Estimated by a model fitted to DFT

Crystal	Symmetry	Case	Method	Migration barrier [eV]
3C-SiC	F4̄3m	diffusion of the Mo_{C}-V_{C} complex, doubly positive	estimated r²SCAN	5.66
zincblende AlAs	F4̄3m	Si diffusing interstitially, net charge 0	surrogate r²SCAN	0.95
zincblende GaAs	F4̄3m	C diffusing interstitially, doubly positive	surrogate HSE06	1.1
zincblende GaSb	F4̄3m	diffusion of the La_{Ga}-V_{Ga} complex, triply positive	ML-r²SCAN	2.03
BN	F-43m	Ru migration by the interstitial mechanism, zinc-blende, charge +1	estimated HSE06	1.64
wurtzite BeO	P6₃mc	Re diffusing interstitially, net charge 0	ML-r²SCAN	1.45
AlN	P63mc	Cl migration by the vacancy mechanism, wurtzite, on N's site, paired with a vacancy of N, charge +3	ML-predicted r²SCAN	4.5
zincblende ZnTe	F4̄3m	Ta diffusing interstitially, doubly positive	ML-r²SCAN	1.62
rhombohedral LaAlO₃	R3̄c	Sn diffusing interstitially, doubly positive	estimated r²SCAN	1.47
monoclinic ZrO₂	P2₁/c	diffusion of the Fe_{Zr}-V_{Zr} complex, net charge 0	surrogate r²SCAN	2.98
rhombohedral YOF	R3̄m	Sb diffusing interstitially, net charge +5	ML-estimated HSE06	2.9
bcc Nb	Im3̄m	diffusion of the Ag_{Nb}-V_{Nb} complex	ML-r²SCAN	1.06